Estimates from a network trained on simulations for materials that may not exist.

crystal & functional & remark & CBO (Ga$_{0.7}$In$_{0.3}$O$_{1.5}$ relative to GaN) [eV] \\
\hline
amorphous Ga$_{0.7}$In$_{0.3}$O$_{1.5}$/GaN & ML-r²SCAN with hybrid band edges & a learned potential made the glass; this method failed a lab check & -0.7 \\